ML-r2SCAN+rVV10 predicts that rhombohedral TlH2Cl (R-3m) has an electron effective mass of 0.4 mₑ. ML-r2SCAN predicts that orthorhombic Ca4TiO5 (Cmcm) (remark: without LO-TO splitting) has a maximum zone-center phonon frequency (no LO-TO splitting) of 571 cm-1. ML-r2SCAN with HSE06 band edges gives NbO on Si(100), with Pd segregated at the interface (remark: this method failed a lab check) an n-type barrier height of 0.5 eV. ML-HSE06 + SOC gives Si0.21875Ge0.78125/Si0.375Ge0.625 on Si0.59Ge0.41(001) (remark: this method failed a lab check) a CBO (second layer − the first layer) of -0.1 eV.